Estimated by a model fitted to DFT

* Ca₄As₂O(001) [I4/mmm]/CuInO₂(011̄2) [R3̄m] junction: surrogate r2SCAN+rVV10 work per unit area to separate the interface into two free surfaces 1.1 J m⁻²
* Zr₃Te(100) [I4̄]/ZrTe₃(001) [P2₁/m] junction: surrogate r2SCAN+rVV10 work per unit area to separate the interface into two free surfaces 2.1 J m⁻²
* Ti(0001) on MoN(10−10) (δ-MoN structure): surrogate r2SCAN+rVV10 (remark: this method has passed no lab check, and failed one on pairs that react) reversible work per unit area to separate the interface into two free surfaces 5 J m⁻²
* F-43m BAs(110) on Pnma CaZrO3(100): surrogate r2SCAN+rVV10 work per unit area to separate the interface into two free surfaces 1.2 J m⁻²
* Pm-3m VRh3(100) on Fm-3m NiSi2(111): surrogate r2SCAN+rVV10 work per unit area to separate the interface into two free surfaces 4.2 J m⁻²
* MoO₂(100) [P2₁/c]/TiO₂(110) [P4₂/mnm] junction: surrogate r2SCAN+rVV10 (remark: this method failed a lab check: work of separation) work per unit area to separate the interface into two free surfaces 1.1 J m⁻²
* HfSiO₄(100) [I4₁/amd]/BaCeO₃(010) [Pnma] junction: surrogate r2SCAN+rVV10 work per unit area to separate the interface into two free surfaces 1.8 J m⁻²
* Ru(101̄0) [P6₃/mmc]/MgPd(111) [Pm3̄m] junction: surrogate r2SCAN+rVV10 work per unit area to separate the interface into two free surfaces 3.5 J m⁻²
* Ir(111) on HfN(110) (rock salt structure): surrogate r2SCAN+rVV10 (remark: this method has passed no lab check, and failed one on pairs that react) reversible work per unit area to separate the interface into two free surfaces 4.3 J m⁻²
* Ti₆Ge₅(010) [Ibam]/BaCu₄S₃(010) [Cmcm] junction: surrogate r2SCAN+rVV10 (remark: this method failed a lab check: work of separation) work per unit area to separate the interface into two free surfaces 1.2 J m⁻²
* Fddd BaAu2P4(001) on Pnnm OsSb2(010): surrogate r2SCAN+rVV10 work per unit area to separate the interface into two free surfaces 1.4 J m⁻²
* NiS(022̄1) [R3m]/Ti₂GaC(0001) [P6₃/mmc] junction: surrogate r2SCAN+rVV10 work per unit area to separate the interface into two free surfaces 4.4 J m⁻²
* Al(110) [Fm3̄m]/BeTe(111)A [F4̄3m] junction: surrogate r2SCAN+rVV10 (remark: this method failed a lab check: work of separation) work per unit area to separate the interface into two free surfaces 0.7 J m⁻²
* NdMg₂(111) [Fd3̄m]/Sr₃P₂O₈(0001) [R3̄m] junction: surrogate r2SCAN+rVV10 (remark: this method failed a lab check: work of separation) work per unit area to separate the interface into two free surfaces 0.7 J m⁻²
* P63/mmc V2AlC(0001) on I4/mcm Ta5Si3(101): surrogate r2SCAN+rVV10 work per unit area to separate the interface into two free surfaces 5.2 J m⁻²
* SrCO₃(101) [Pnma]/HfZrO₄(001) [P1̄] [baddeleyite (001)] junction: surrogate r2SCAN+rVV10 work per unit area to separate the interface into two free surfaces 1 J m⁻²